Machine-learning estimates, not calculations

## argutite (GeO2), Sb substituting for Ge adjacent to a single Fe atom replacing Ge
ML-predicted HSE06 results
remark: shallow levels aren't counted
ε(+1/0) − E_V: 1.01 eV